Estimates from a network trained on simulations for real and hypothetical materials (not first-principles results):

a-La0.62Y0.27Si0.11Ox was studied in an ML model of a learned potential, where its density equals 5.47 g/cc.